A machine-learned model estimated all of the following values to approximate the stated functional; they are not calculations or measurements. Some random noise has been added.

Our surrogate r2SCAN estimate of the solute segregation energy (energy with the dopant at its preferred interface site less that with it in the semiconductor) for a substitutional Zn atom at an interface site in the Ni3Ge/Ge(001) stack (remark: an idealized interface) is -0.49 eV.
The complex binding energy (sum of the two neutral formation energies minus that of the neutral pair) for a pair of adjacent defects in SnO2 (P42/mnm) comprising an interstitial C atom and Au at a site normally held by Sn, according to surrogate HSE06, is 2.9 eV.
In the case of a defect pair in SiGe with a vacancy left by a missing Ge atom next to a single Se atom replacing Ge, the pair binding strength (energy by which the neutral pair lies below its separate neutral constituents) from surrogate HSE06 is about 2.86 eV.
With surrogate r2SCAN, the dopant segregation energy for the CuAl (relaxed from COD 9017528)/Si(111) heterointerface hosting interstitial Mn (remark: an idealized interface) is -2.4 eV.
Modelling the first-neighbour pair formed by a single N interstitial and one Y atom in place of a host Si atom in SiGe (F-43m) with surrogate HSE06, one finds that the binding energy (drop in energy from two distant neutral defects to one neutral pair) is 1.6 eV.
In the case of Te substituting for Se with an extra O atom on the monolayer as its nearest neighbour in monolayer WSe2, the binding energy (drop in energy from two distant neutral defects to one neutral pair) from surrogate HSE06 is 0.60 eV.
The value we adopt for the surrogate HSE06 neutral-state binding energy of a complex of N at an interstitial site and an interstitial Cr atom at nearest-neighbour separation in β-Si3N4 is 5.9 eV.
The surrogate r2SCAN functional places the interfacial segregation energy (energy at the preferred interface site, taking the semiconductor interior as zero) for substitutional Te at the Si(111) face beneath a layer of ErBi (relaxed from COD 1539423) (remark: an idealized interface) at -2.5 eV.
Method: surrogate r2SCAN; property: minimum segregation energy (interface minus semiconductor interior, at the most favourable site); structure: a single O interstitial at the plane of contact between Hf3Ge2 (U3Si2 type) and Si(001) (remark: an idealized interface); value: -1.61 eV.
[surrogate r2SCAN+rVV10] The relaxed interfacial work of separation for the Sc(0001)/VB(111) (CrB structure) boundary decorated with S at an areal density of 3.4 nm^-2 (remark: this method has passed no lab check, and failed one on pairs that react) is 3.3 J/m2.
For a vacancy whose nearest neighbours include four Te in silicon with the Nb_i defect attached, we find the surrogate HSE06 trapping energy (energy released when the neutral cluster binds one more neutral interstitial) to be -0.1 eV.
When the interface between Fe(110) and La-ended La2SiO5(010) (X1 oxyorthosilicate structure) containing a sheet density of 6.5e14 H atoms per cm² (remark: this method failed a lab check: a work of adhesion's change between two substrates) is treated with surrogate r2SCAN+rVV10, the work of separation (relaxed, with the impurity staying on whichever surface gives the lower energy) is about 1.2 J/m2.
In the case of Mo at an interstitial site located at the Si(110)/YC2 boundary (remark: an idealized interface), the segregation energy (minimum dopant energy over interface sites minus its energy within the semiconductor) from surrogate r2SCAN is -2.2 eV.
